# A fitted model's guesses for materials that may not exist

crystal, symmetry, functional, me* [mₑ]
C10H15N3O4, "Pc, no. 7", ML-r²SCAN+rVV10, 8
C13F18N2O3Sn, "P-1, no. 2", ML-r²SCAN+rVV10, 10